Machine-learning estimates, not calculations

Compound & Space group & System & Functional & Migration barrier [eV] \\
\hline
carborundum (SiC) & F-43m, #216 & vanadium diffusing interstitially, 3C, charge state +2 & ML-r2SCAN & 2.77 \\